Rough figures, taken from calculations and perturbed at random.

[approximate DFT-r2SCAN] The pairing energy (C(O)^4+ + Cu(i)^+ → (C(O)-Cu(i))^5+, positive = bound) for a complex of a Cu interstitial and a substitutional C impurity at the O site (Cu(i)–C(O)) in baddeleyite-type HfO2 (remark: C_O–Cu_i(+5) may not be converged; a level of C_O–Cu_i may be missing) is about 0.10 eV.
Note that the approximate DFT-HSE06 pairing energy (neutral defects, positive = bound) for a complex of a substitutional Sr impurity at the Hf site and a substitutional Ba impurity at the Hf site (Sr(Hf)–Ba(Hf)) in monoclinic HfO2 (remark: the host may rearrange around Ba_Hf–Sr_Hf(0); the host may rearrange around Ba_Hf(0); the host may rearrange around Sr_Hf(0)) is 1.4 eV.
Based on approximate HSE06 + spin-orbit coupling, the valence-band edge of the first layer above that of the second layer for the InP0.75As0.25–AlSb0.5As0.5 heterointerface, strained to InP (001) is estimated at -0.46 eV.
For a complex of a substitutional Si impurity at the Hf site and a substitutional C impurity at the O site (Si(Hf)–C(O)) in monoclinic HfO2, the metastable (0/-) level relative to the valence band maximum expected from approximate DFT-r2SCAN is 2.4 eV.
With the approximate DFT-HSE06 functional, the (0/-) level relative to the valence band maximum for Mg on Zr's site next to Mg on Zr's site in monoclinic ZrO2 (P21/c) (remark: the host may rearrange around Mg_Zr–Mg_Zr(0); the host may rearrange around Mg_Zr–Mg_Zr(-1)) works out to 1.8 eV.
For the migration energy (Em) for three-dimensional transport for diffusion of O-site F via O vacancies in bixbyite In2O3 (1+ charge state) (remark: r2SCAN's barrier changed by -0.48 eV from the smaller supercell to the larger, so it may not be converged in the cell's size; The final single points moved r2SCAN's barrier by +0.17 eV, so it depends on the k-points, or on which electronic state a run finds; At the lowest form or the saddle a carrier is only weakly bound, and spreads over much of the supercell), the approximate DFT-HSE06 value is about 1.27 eV.
Property: electron SBH shift; system: substitutional Al on Si site 4 (6 Ti, 2 Ge and 2 Si neighbors) in the amorphous Ti0.62(Si,Ge)0.38 contact layer on Si0.5Ge0.5 (sample 4); approximate r2SCAN (VASP, relaxed) value: -0.10 eV.
This section concerns substitutional Se on Si site 1 of plane 2, with 4 Si nearest neighbors, in sample 21 of an amorphous Ti0.50Si0.50 contact to Si, whose electron SBH shift in approximate r2SCAN (Ansatz, unrelaxed) is -0.74 eV.
The conduction-band edge of the second layer above that of the first layer obtained with approximate HSE06 + spin-orbit coupling for the Zn0.75Hg0.25S–CdS heterointerface, strained to GaAs (001) is -0.63 eV.
In this work, the highest TS energy among impurity hops for diffusion of F-site O via F vacancies in orthorhombic YF3 (neutral charge state) at the approximate DFT-r2SCAN level is 0.21 eV.
